Machine-learning estimates, not calculations

baddeleyite-type hafnium(IV) oxide, defect pair of a lithium substitutional on hafnium and a titanium substitutional on hafnium by ML-predicted HSE06 hybrid DFT (remark: shallow levels aren't counted) -> transition level ε(0/+1) measured from the VBM 0.67 eV
bixbyite diindium trioxide, defect pair of an iron substitutional on indium and a chromium interstitial defect by ML-HSE06 hybrid DFT (remark: shallow levels aren't counted) -> transition level ε(+2/+3) measured from the VBM 0.94 eV
quartz-type germanium(IV) oxide, defect pair of a lutetium substitutional on germanium and an yttrium substitutional on germanium by estimated HSE06 hybrid DFT (remark: shallow levels aren't counted) -> transition level ε(−2/−1) measured from the VBM 3.1 eV
wurtzite GaN (P63mc), C on Ga's site next to interstitial Ni by ML-HSE06 hybrid DFT (remark: shallow levels aren't counted) -> transition level ε(+1/+2) measured from the VBM 1.23 eV
rutile SnO2 (P42/mnm), In on Sn's site next to interstitial Li by ML-HSE06 hybrid DFT (remark: shallow levels aren't counted) -> transition level ε(0/+1) measured from the VBM 0.19 eV
diamond cubic elemental silicon (Fd-3m), defect pair of a fluorine substitutional and a silicon vacancy by estimated HSE06 hybrid DFT (remark: shallow levels aren't counted) -> transition level ε(+1/+2) measured from the VBM 0.16 eV
4H-carborundum, defect pair of a lutetium substitutional on carbon and an oxygen substitutional on carbon by ML-estimated HSE06 hybrid DFT (remark: shallow levels aren't counted) -> transition level ε(+2/+3) measured from the VBM 0.69 eV
α-Al2O3 (R-3c), Be on Al's site next to Zn on Al's site by ML-HSE06 hybrid DFT (remark: shallow levels aren't counted) -> transition level ε(−1/0) measured from the VBM 1.31 eV
tetragonal SrTiO3 (I4/mcm), La on Ti's site next to Mn on Sr's site by ML-HSE06 hybrid DFT (remark: shallow levels aren't counted) -> transition level ε(−1/0) measured from the VBM 1.27 eV
monoclinic ZrO2 (P21/c), Se on O's site next to interstitial Cu by estimated HSE06 hybrid DFT (remark: shallow levels aren't counted) -> transition level ε(+4/+6) measured from the VBM 0.56 eV
calcium difluoride (Fm-3m), defect pair of a magnesium substitutional on calcium and a nitrogen substitutional on fluorine by ML-HSE06 hybrid DFT (remark: shallow levels aren't counted) -> transition level ε(−2/−1) measured from the VBM 5.28 eV
bixbyite yttrium sesquioxide, defect pair of a beryllium substitutional on yttrium and a chlorine interstitial defect by estimated HSE06 hybrid DFT (remark: shallow levels aren't counted) -> transition level ε(+1/+2) measured from the VBM 0.86 eV
zinc-blende GaAs (F-43m), Na on Ga's site next to interstitial Li by ML-HSE06 hybrid DFT (remark: shallow levels aren't counted) -> transition level ε(−1/0) measured from the VBM 0.04 eV
β-Si3N4 (P63/m), interstitial Be next to interstitial H by ML-predicted HSE06 hybrid DFT (remark: shallow levels aren't counted) -> transition level ε(+1/+3) measured from the VBM 1.17 eV
cubic Sc2O3 (Ia-3), Ta on Sc's site next to interstitial H by ML-HSE06 hybrid DFT (remark: shallow levels aren't counted) -> transition level ε(0/+1) measured from the VBM 4.87 eV
sinoite (disilicon dinitride oxide), defect pair of antisite oxygen on the nitrogen sublattice and a selenium substitutional on nitrogen by estimated HSE06 hybrid DFT (remark: shallow levels aren't counted) -> transition level ε(0/+2) measured from the VBM 3.5 eV